Estimates, from a fitted model

For each compound: ML-estimated band gap [eV]; ML-estimated shear modulus μ [GPa]; ML-estimated formation enthalpy [eV per atom]
Ag3SeBr0.4I0.6: 0.88 11.3 -0.22
hexagonal LuSc(InO3)2 (P63cm): 3.61 69 -2.91
Na0.4Li0.6I: 5.69 10.2 -1.43
Na2MgGeS4: 3.57 16.2 -1.19
RbNi2H3Se2O10: 3.81 25.2 -1.17
monoclinic As2Te2.85O0.15 (C2/m): 0.75 18.0 -0.07
AlInAg2Te4 (I-4): 1.52 15.8 -0.37
TbGdO3: 5.38 73 -3.82
Zn1.05Fe0.05Ga1.8Ge0.1O4: 4.06 74 -2.14
Pr5Y3S12: 2.37 35.9 -2.38
Cu0.66Ga1.34S2.6: 1.68 28.0 -0.79
KLiPr2O4: 4.70 42.3 -3.00
RbAgZrS3: 1.82 20.8 -1.37
Rb2MnPdO4: 1.20 20.6 -1.60
CsLu7Se1.98O9.02: 3.53 55 -3.48
Ge0.35Pb0.65S: 1.28 19.7 -0.46